Neural-network predictions for known or invented materials

ML-DFT-r2SCAN run on a-Si₀.₆₇Sc₀.₁₇La₀.₁₆O₁.₈₃₅ (remark: a learned potential made the glass) finished: formation energy = -3.17 eV/atom
ML-DFT-r2SCAN run on a-Si₀.₈₆Ti₀.₁Mg₀.₀₄OxNy (N/(N+O) = 0.33) (remark: a learned potential made the glass) finished: formation energy = -2.23 eV/atom